Estimates for ideal, clean interfaces

Within ML-estimated r2SCAN+rVV10, I4/mcm Mo2B(211) on I4/mmm NbPd3(112) is found to have a work of separation of 4.3 J/m^2. β′-NbRu(101) on orthorhombic AlTaO$_{4}$(010) was studied in ML-estimated r2SCAN+rVV10 (remark: this method failed a lab check: work of separation), where its work of separation equals 2.4 J/m^2. Within ML-estimated r2SCAN+rVV10, cubic MgSe(100) on hexagonal BeO(10-10) is found to have a work of separation of 0.5 J/m^2. Within ML-estimated r2SCAN+rVV10, Fm-3m Al(110) on R-3m RbHoO2(10-14) (remark: this method failed a lab check: work of separation) is found to have a work of separation of 0.8 J/m^2.